# Output of a DFT surrogate for known or invented materials

crystal	symmetry	theory	estimated Eg [eV]
Ga6Cr2Ti3	Pmmn	ML-r2SCAN	0.00
SrTiAl10Rh2	Im-3m	ML-r2SCAN	0.00